Ba2Gd2Si4O13 in C2/c by ML-r²SCAN and HSE06 -> static dielectric constant 10.3